# Surrogate-model predictions for real and hypothetical materials (not first-principles results)

When the hydrogen interstitial in CoBi4S7 (C2/m, #12) is calculated with an ML model of the study of a defect (r2SCAN+rVV10, against HSE06's band edges) (remark: further charges may be stable), the defect formation energy at mid-gap under the most favorable growth conditions is 0.83 eV.